Task: estimate the ML-r2SCAN meta-GGA result for the (010) face of Sc3RuSe2 (space group No. 71).
Answer: surface energy 0.6 J/m²